# Machine-learning estimates (not simulated directly)

crystal & space group & functional & width of the largest phonon bandgap [cm^-1] \\
\hline
Li3LaY2B2O9 & P-1, No. 2 & ML-r²SCAN & 205 \\
Cs2Ga2Te5P2Se & P-1, No. 2 & ML-r²SCAN & 105 \\